Estimated by a model fitted to DFT

ML-predicted r2SCAN+rVV10 predicts that a fluorite-type NiSi2(111)/trigonal V6C5(0001) stack has a work of separation W_sep of 3.3 J m⁻².
ML-predicted r2SCAN+rVV10 predicts that the N-ended Ti3AlN(111)/CuPd(110) interface (remark: this method has passed no lab check, and failed one on pairs that react) has a work of separation W_sep of 3.1 J m⁻².
ML-predicted r2SCAN+rVV10 predicts that an orthorhombic ZrPtGe(100)/bcc Li(100) stack has a work of separation W_sep of 2.5 J m⁻².
ML-predicted r2SCAN+rVV10 predicts that Pm-3m CsPbBr3(110) on P63/mmc InGaO3(0001) has a work of separation W_sep of 0.6 J m⁻².
ML-predicted r2SCAN+rVV10 predicts that an orthorhombic PbBr2(100)/cubic Rb2PtCl6(100) stack has a work of separation W_sep of 0.2 J m⁻².
ML-predicted r2SCAN+rVV10 predicts that a tetragonal CoSn2(101)/hexagonal Ni3N(10-11) stack has a work of separation W_sep of 3.5 J m⁻².
ML-predicted r2SCAN+rVV10 gives a cubic Ir(100)/defect chalcopyrite ZnAl2Se4(100) stack (remark: this method failed a lab check: work of separation) a work of separation W_sep of 2.4 J m⁻².
ML-predicted r2SCAN+rVV10 gives a trigonal Ti3O(10-10)/cubic Ge(111) stack (remark: this method failed a lab check: work of separation) a work of separation W_sep of 3 J m⁻².
ML-predicted r2SCAN+rVV10 predicts that a hexagonal BaAg5(0001)/cubic CoSi2(111) stack has a work of separation W_sep of 2 J m⁻².
ML-predicted r2SCAN+rVV10 gives a tetragonal NbPd3(001)/rock-salt LiF(100) stack (remark: this method failed a lab check: work of separation) a work of separation W_sep of 0.9 J m⁻².
ML-predicted r2SCAN+rVV10 gives a tetragonal TiAl(110)/tetragonal La2O2Te(102) stack (remark: this method failed a lab check: work of separation) a work of separation W_sep of 1.2 J m⁻².
ML-predicted r2SCAN+rVV10 gives an orthorhombic W2C(101)/trigonal Ge2Sb2Te5(0001) stack (remark: this method failed a lab check: work of separation) a work of separation W_sep of 2.3 J m⁻².
ML-predicted r2SCAN+rVV10 gives an antifluorite Na2O(110)/cubic GaP(110) stack a work of separation W_sep of 1.6 J m⁻².
ML-predicted r2SCAN+rVV10 predicts that a tetragonal Mn2Au(001)/hexagonal PtSn(10-11) stack has a work of separation W_sep of 3.1 J m⁻².
ML-predicted r2SCAN+rVV10 predicts that a B2 HoMg(110)/cubic TaN(100) stack has a work of separation W_sep of 2.6 J m⁻².
ML-predicted r2SCAN+rVV10 gives the TiN(110)/La(001) interface (remark: this method has passed no lab check, and failed one on pairs that react) a work of separation W_sep of 2.8 J m⁻².